Machine-learning estimates, not calculations

Calculations on O on N's site next to interstitial Ga in wurtzite GaN with estimated HSE06 (remark: shallow levels aren't counted) yield a ε(+1/0) referenced to the valence band edge of 2.78 eV.
With estimated HSE06, we obtain for Ba on Zr's site next to Sc on Zr's site in monoclinic ZrO2 (P21/c) (remark: shallow levels aren't counted) a ε(-1/-3) − E_V of 2.02 eV.
Calculations on a complex of F on the O site and La at a Hf site in monoclinic HfO2 with ML-predicted HSE06 (remark: shallow levels aren't counted) yield a 0/-2 ionization level above the VBM of 5.6 eV.
Calculations on Be on Hf's site next to I on O's site in HfZrO4 (Pc) (an ordered alloy) with ML-estimated HSE06 (remark: shallow levels aren't counted) yield an energy of the +5/+3 transition above the valence band top of 0.75 eV.
With ML-predicted HSE06, we obtain for substitutional Be on the Al site adjacent to a single Fe interstitial in wurtzite AlN (P63mc) (remark: shallow levels aren't counted) a +2/+1 ionization level above the VBM of 0.66 eV.